Neural-network predictions for real and hypothetical materials (not first-principles results)

Calculations on GaAs covered by a-Sc0.8Nd0.2O1.29N0.14 with ML-r2SCAN with hybrid band edges (remark: a learned potential made the glass; this method failed a lab check; 4f levels left out) yield an electron barrier of 1.83 eV.

With ML-r2SCAN, quasi-harmonic to first order, we obtain for MgCN2 (space group I-42d) a mean linear thermal expansion at 300 K by r2SCAN of 3.4 10⁻⁶/K.

With ML-r2SCAN with HSE06 band edges, we obtain for the point defect N_{O} in Ba2Zr7O16 (space group R-3, #148) (in the growth that favours it most) (remark: further charges may be stable) a formation energy with Fermi level in mid gap of 1.33 eV.

With ML-DFT-HSE06, we obtain for the (100) Ba2LaAlS5 surface (space group Cmc21, #36) (from the bulk band edges) an ionization potential of 5.37 eV.